Machine-learning estimates for real and hypothetical materials (not calculations):

Calculations on the (11-20) surface of Be4As2S (P3m1) with ML-r²SCAN yield an E$_{surf}$ of 0.54 J/m2.
Calculations on the (130) surface of CaAgAl$_{3}$ (Cm, monoclinic) with ML-r²SCAN yield an E$_{surf}$ of 1.00 J/m2.
Calculations on the (011) surface of ZnZrNb2O8 (P2/c) with ML-r²SCAN yield an E$_{surf}$ of 1.08 J/m2.
With ML-r²SCAN, we obtain for the (21-30) surface of YbTa7Cr3H13 (P63/mcm) an E$_{surf}$ of 1.74 J/m2.